According to ML-r2SCAN+rVV10 with HSE06 band edges, the As(0001)–1L-Bi2Se3 interface (remark: this method failed a lab check) has an n-type Schottky barrier of -0.67 eV.